Estimates, from a fitted model

For each compound: ML-estimated band gap energy [eV]; ML-estimated formation enthalpy [eV/atom]; ML-estimated microhardness [HV]; ML-estimated coefficient of thermal conductivity [W/(m K)]
GeH5CBr3N2 = 2.98 -0.42 116 1.20
Ga5Cd4RbTe12 = 1.60 -0.52 183 0.85
Te3Sb1.8In0.2 = 0.35 -0.15 65 0.83
EuMg2Sb1.7As0.3 = 0.80 -0.92 327 3.48
Pr2GeCdAs4 = 0.71 -0.86 455 1.49
ScTaNi2O6 = 3.21 -2.56 1018 5.0
Gd2SO6 = 6.58 -3.02 443 3.27
Nb2Cs3AsS11 = 2.01 -0.95 133 0.77